Neural-network predictions (not simulated directly)

Hg2Ga4GeSiAs8 [C2] by ML-r2SCAN+rVV10 → estimated bandgap 0.4 eV
amorphous Al60S40 oxynitride with 28% N by ML-HSE06 hybrid DFT (remark: a learned potential made the glass) → estimated energy gap including band tails 4.3 eV
Ir3PtGaGe3 (001) surface [Pm] by ML-RPBE → adsorption energy of OH calculated with the RPBE functional -0.1 eV
VSbAs2PtS9 [P-1] by ML-r2SCAN+rVV10 → electron effective mass m* 2.4 mₑ
K4MgP14 [P1], P on K's site by ML-r2SCAN with HSE06 band edges (remark: further charges may be stable) → (+1/0) defect level above the top of the valence band 0.7 eV
LiCaAs [Pnma] by ML-r2SCANh → ε_inf 7.4
MgIr [Pnma], (210) surface by ML-DFT (PBEsol) → γ_surf 1.5 J/m2
Pt2AsP2 [P63/mmc], (10-10) surface by ML-RPBE → adsorption energy of COOH calculated with the RPBE functional -0.4 eV
InHg7As11Pb7N4 [C2/m] by ML-r2SCAN+rVV10 → bulk modulus B0 40 GPa
SrCaSn2Bi2 [Amm2] by ML-r2SCAN+rVV10 → estimated bandgap 0.0 eV
CdBeS2 [Pmn21], for T = 300 K by ML-r2SCAN meta-GGA → isotopically pure lattice thermal conductivity 9 W/m-K
KCrZrS4 (010) surface [Pm], from the bulk band edges by ML-r2SCAN meta-GGA → ionization potential (IP) 5.6 eV
Mn3N2 [Cmc21] by ML-r2SCAN meta-GGA → modulus of rigidity (G) 69 GPa
olivine FeMnSiO4 (001) surface by ML-r2SCAN+U → ionization potential (IP) 5.0 eV
Cd in Pt at 850 K by ML-r2SCAN meta-GGA → intergranular segregation free energy -0.2 eV
P63/mmc SrIn2P2(10-10) on P63/mmc MoTe2(0001) by ML-r2SCAN+rVV10 with HSE06 band edges → valence band offset of the film with respect to the substrate 1.3 eV
CsYVCl6 [P-31c] by ML-HSE06 hybrid DFT → estimated bandgap 4.2 eV
Sn2SeO [Pmc21] by ML-r2SCAN+rVV10 → modulus of rigidity (G) 18 GPa
AlAs0.5Sb0.5/GaAs0.375Sb0.625 on InP(001) by ML-HSE06 + SOC (remark: this method failed a lab check) → valence band offset of the first layer with respect to the second layer -0.6 eV
Y3ScPb2S8 [Ima2] by ML-r2SCAN and r2SCAN+rVV10 → ε_inf 7.4
Sr2HfO4 [Pbam], O diffusion via vacancies, ion charge: -2, path: the easiest by ML-HSE06 on a learned potential's paths → migration energy ΔEm 0.7 eV
BaLiYAgF8 [I-4] by ML-r2SCAN meta-GGA → estimated bandgap 1.0 eV
CaCuSeO5 [C2/c] by ML-r2SCAN meta-GGA → hole eff. mass 6 mₑ
Ag3(BF4)Te [P-43m] by ML-r2SCAN+rVV10 → electron effective mass m* 0.4 mₑ
amorphous gallium tin oxide (Sn/(Ga+Sn) = 0.45) by ML-r2SCAN+rVV10 (remark: a learned potential made the glass) → energy of formation ΔEf -1.9 eV per atom
Sc6Ti17V7C29 (011) surface [P2/m] by ML-r2SCAN meta-GGA → E_vac − EF 3.9 eV
GdHfGe [P4/nmm], (110) surface by ML-r2SCAN meta-GGA → γ_surf 1.5 J/m2
fluorite-type NiSi2(110)/M'-GdTaO4(001) interface, coincidence cell 2 by ML-r2SCAN+rVV10 (remark: this method failed a lab check) → ideal work of separation 0.8 J/m2
amorphous Si85Ta10Mg5 oxynitride with 39% N by an ML model of a learned potential → specific mass 3.3 g/cm^3
Pnma Co2Si(001) on I4/mcm Pt3Ge(101) by ML-r2SCAN+rVV10 (remark: this method failed a lab check) → ideal work of separation 3.8 J/m2
Ba4Ag2P2OS (10-10) surface [P-3m1] by ML-r2SCAN+rVV10 → ionization potential (IP) 3.1 eV
ordered Ba0.5Sr0.5Bi2 [P-62m] by ML-r2SCAN meta-GGA → estimated bandgap 0.0 eV